The following values are all machine-learning estimates of the named functional's results, rather than calculations or measurements. Some random noise has been added.

The surrogate r2SCAN interface segregation energy (lowest-energy interface site minus semiconductor bulk site) for P on a host lattice site at the interface of ScPt3 on Si(001) (remark: an idealized interface) is -1.0 eV.
The segregation energy per dopant atom for one Be atom in place of a host Si atom placed at the Ti3Pt5-on-Si(110) interface (remark: an idealized interface), according to surrogate r2SCAN, is -2.0 eV.
Method: surrogate r2SCAN+rVV10; property: work of separation (relaxed separated slabs minus the joined interface, per unit area, with the impurity on its preferred side); structure: the Cd(0001)/B-ended AlB2(0001) (aluminium diboride structure) stack with 0.43 ML of Al between the layers (remark: this method has passed no lab check, and failed one on pairs that react); value: 1.4 J/m2.
In surrogate r2SCAN, the relaxed work of separation (cost per unit area of detaching the film, with the impurity on the more favourable face) associated with a layer of Ir(111) on a substrate of rutile-type RuO2(110) with B at 8.9 atoms per nm² sandwiched between them (remark: not checked against measurements) is about 3.1 J/m².
The binding energy (neutral pair relative to its separate neutral parts, positive if bound) that surrogate HSE06 assigns to a single Cr atom replacing Ge adjacent to an interstitial Pd atom in SiGe (F-43m) is 1.47 eV.
According to surrogate r2SCAN, the interfacial dopant segregation energy for interstitial Al at an interface site in the Ir/Si(111) stack (remark: an idealized interface) equals -3.1 eV.
For a system consisting of a defect pair in SiGe (F-43m) with Co at a site normally held by Ge next to one La atom in place of a host Si atom (remark: all defects neutral), the surrogate HSE06 pairwise binding energy is 1.8 eV.
The surrogate HSE06 number for the neutral-pair binding energy of one P atom in place of a host Ge atom in the first coordination shell of one Bi atom in place of a host O atom in quartz-type GeO2 is 1.7 eV.
The surrogate r2SCAN result for the relaxed work of separation (impurity left on the energetically preferred surface) of the Mo(110)/Mo2C(101) (ζ-Fe2N structure) interface after the addition of a sheet density of 9.4e14 N atoms per cm² (remark: not checked against measurements) is 3.0 J/m².
